Estimated by a model fitted to DFT

{"formula": "I-4 Ni3P(110) on Fm-3m NbC(100)", "xc": "estimated r2SCAN+rVV10", "separation work [J m-2]": 2.27}
{"formula": "orthorhombic AuSn4 (001)/hexagonal Zr (0001) junction", "xc": "estimated r2SCAN+rVV10", "separation work [J m-2]": 2.84}
{"formula": "Pm-3m BaNbO3(100) on C2/m AlNbO4(20-1)", "xc": "estimated r2SCAN+rVV10", "remark": "this method failed a lab check: work of separation", "separation work [J m-2]": 0.84}
{"formula": "rhombohedral PtTe (0001)/tetragonal Ba2HfS4 (001) junction", "xc": "estimated r2SCAN+rVV10", "remark": "this method failed a lab check: work of separation", "separation work [J m-2]": 0.44}
{"formula": "cubic TiRu (110)/cubic Nb3Sn (110) junction", "xc": "estimated r2SCAN+rVV10", "separation work [J m-2]": 4.79}
{"formula": "monoclinic AlWO4 (20-1)/cubic NbFeSb (110) junction", "xc": "estimated r2SCAN+rVV10", "separation work [J m-2]": 1.05}
{"formula": "cubic Nb (100)/tetragonal FePt (001) junction", "xc": "estimated r2SCAN+rVV10", "separation work [J m-2]": 4.87}
{"formula": "orthorhombic TaB (010)/tetragonal FeNi (100) junction", "xc": "estimated r2SCAN+rVV10", "separation work [J m-2]": 4.6}
{"formula": "tetragonal Cu2CdSnTe4 (001)/orthorhombic OsAs2 (101) junction", "xc": "estimated r2SCAN+rVV10", "separation work [J m-2]": 1.31}
{"formula": "P63mc CdSe(11-20) on Fm-3m ZrO2(110)", "xc": "estimated r2SCAN+rVV10", "separation work [J m-2]": 0.64}
{"formula": "Fd-3m Bi2Sn2O7(110) on Fd-3m La2Zr2O7(110)", "xc": "estimated r2SCAN+rVV10", "separation work [J m-2]": 1.84}
{"formula": "La2SiO5 (−101) (X1 oxyorthosilicate type)–Ir (001) interface", "xc": "estimated r2SCAN+rVV10", "remark": "this method failed a lab check: a work of adhesion's change between two substrates", "ideal work of separation (W_sep) [J m-2]": 1.28}
{"formula": "orthorhombic CaAg (001)/rhombohedral LaCuO3 (01-12) junction", "xc": "estimated r2SCAN+rVV10", "separation work [J m-2]": 4.21}
{"formula": "hexagonal Zr5Ge3 (10-10)/cubic CaF2 (110) junction", "xc": "estimated r2SCAN+rVV10", "remark": "this method failed a lab check: work of separation", "separation work [J m-2]": 1.28}
{"formula": "cubic Ge (100)/tetragonal Zn3P2 (001) junction", "xc": "estimated r2SCAN+rVV10", "separation work [J m-2]": 1.29}
{"formula": "trigonal HfTe2 (0001)/cubic RbAu (110) junction", "xc": "estimated r2SCAN+rVV10", "remark": "this method failed a lab check: work of separation", "separation work [J m-2]": 0.44}